ML estimates for materials that may not exist (not calculations)

1. TiCu$_2$Al/β-Ga$_2$O$_3$($\bar{2}$01): ML-r²SCAN with HSE06 band edges (remark: this method failed a lab check) barrier height Φ$_{Bn}$ -0.22 eV
2. Co on GaN(000-1): ML-r²SCAN with HSE06 band edges (remark: this method failed a lab check) barrier height Φ$_{Bn}$ 1.12 eV
3. HfSi$_2$/4H-SiC(000$\bar{1}$): ML-r²SCAN with HSE06 band edges (remark: this method failed a lab check) barrier height Φ$_{Bn}$ 1.66 eV
4. MoIr$_3$/BAs(110): ML-r²SCAN with HSE06 band edges (remark: this method failed a lab check) barrier height Φ$_{Bn}$ 1.37 eV
5. AuGa/β-Ga$_2$O$_3$(100): ML-r²SCAN with HSE06 band edges (remark: this method failed a lab check) barrier height Φ$_{Bn}$ 0.44 eV
6. WGe$_2$/Si(110): ML-r²SCAN with HSE06 band edges (remark: this method failed a lab check) barrier height Φ$_{Bn}$ 0.52 eV
7. ScRe$_2$/GaN(10$\bar{1}$0): ML-r²SCAN with HSE06 band edges (remark: this method failed a lab check) barrier height Φ$_{Bn}$ 0.91 eV
8. Rh$_2$Sn/ZnTe(110): ML-r²SCAN with HSE06 band edges (remark: this method failed a lab check) barrier height Φ$_{Bn}$ 1.22 eV
9. TaCr2 on Si(111): ML-r²SCAN with HSE06 band edges (remark: this method failed a lab check) barrier height Φ$_{Bn}$ 0.47 eV
10. TiPt$_8$/AlN(000$\bar{1}$): ML-r²SCAN with HSE06 band edges (remark: this method failed a lab check) barrier height Φ$_{Bn}$ 2.63 eV
11. LaIr$_2$/SiGe(110): ML-r²SCAN with HSE06 band edges (remark: this method failed a lab check) barrier height Φ$_{Bn}$ 0.70 eV
12. Nb$_6$C$_5$/ZnO(000$\bar{1}$): ML-r²SCAN with HSE06 band edges (remark: this method failed a lab check) barrier height Φ$_{Bn}$ 0.12 eV
13. TiSi on AlN(000-1): ML-r²SCAN with HSE06 band edges (remark: this method failed a lab check) barrier height Φ$_{Bn}$ 2.15 eV
14. Be$_4$B/GaN(10$\bar{1}$0): ML-r²SCAN with HSE06 band edges (remark: this method failed a lab check) barrier height Φ$_{Bn}$ 0.67 eV
15. ErH2/β-Ga2O3 (001) interface: ML-r²SCAN with HSE06 band edges (remark: this method failed a lab check; 4f levels left out) barrier height Φ$_{Bn}$ -0.14 eV
16. Mo$_3$Si/GaN(0001): ML-r²SCAN with HSE06 band edges (remark: this method failed a lab check) barrier height Φ$_{Bn}$ 0.92 eV
17. ZrAg/ZnTe(001): ML-r²SCAN with HSE06 band edges (remark: this method failed a lab check) barrier height Φ$_{Bn}$ 1.00 eV
18. Sc/ZnTe(110): ML-r²SCAN with HSE06 band edges (remark: this method failed a lab check) barrier height Φ$_{Bn}$ 0.66 eV
19. ZrRh$_3$/InP(110): ML-r²SCAN with HSE06 band edges (remark: this method failed a lab check) barrier height Φ$_{Bn}$ 0.37 eV
20. Pd$_3$P/Si(110), with segregated Zr: ML-r²SCAN with HSE06 band edges (remark: this method failed a lab check) barrier height Φ$_{Bn}$ 0.51 eV
21. Fe3Si on AlGaN2(10-10): ML-r²SCAN with HSE06 band edges (remark: this method failed a lab check) barrier height Φ$_{Bn}$ 1.80 eV
22. ScSn$_2$/AlGaN$_2$(000$\bar{1}$): ML-r²SCAN with HSE06 band edges (remark: this method failed a lab check) barrier height Φ$_{Bn}$ 1.53 eV
23. TaSn$_2$/GaN(0001): ML-r²SCAN with HSE06 band edges (remark: this method failed a lab check) barrier height Φ$_{Bn}$ 0.49 eV
24. TiIr$_3$/diamond(100): ML-r²SCAN with HSE06 band edges (remark: this method failed a lab check) barrier height Φ$_{Bn}$ 4.33 eV
25. LaPd$_3$/Ge(110): ML-r²SCAN with HSE06 band edges (remark: this method failed a lab check) barrier height Φ$_{Bn}$ 0.60 eV
26. Ti$_3$Cu$_4$/3C-SiC(100): ML-r²SCAN with HSE06 band edges (remark: this method failed a lab check) barrier height Φ$_{Bn}$ 0.21 eV
27. WIr$_3$/4H-SiC(000$\bar{1}$): ML-r²SCAN with HSE06 band edges (remark: this method failed a lab check) barrier height Φ$_{Bn}$ 1.05 eV
28. BeAu/AlN(0001): ML-r²SCAN with HSE06 band edges (remark: this method failed a lab check) barrier height Φ$_{Bn}$ 2.71 eV
29. YC$_2$/AlGaN$_2$(000$\bar{1}$): ML-r²SCAN with HSE06 band edges (remark: this method failed a lab check) barrier height Φ$_{Bn}$ 1.92 eV
30. Mg2Er on GaP(001): ML-r²SCAN with HSE06 band edges (remark: this method failed a lab check; 4f levels left out) barrier height Φ$_{Bn}$ 0.85 eV
31. Mg2La on Si(110): ML-r²SCAN with HSE06 band edges (remark: this method failed a lab check) barrier height Φ$_{Bn}$ 0.42 eV